Machine-learning estimates, not calculations

{"compound": "Pm-3m HoTl(111) on P-3m1 PtSe2(0001)", "method": "ML-r2SCAN+rVV10", "interface separation energy [J m⁻²]": 1.99}
{"compound": "cubic Ir(110)/cubic CaTe(100) interface", "method": "ML-r2SCAN+rVV10", "remark": "this method failed a lab check: work of separation", "interface separation energy [J m⁻²]": 1.91}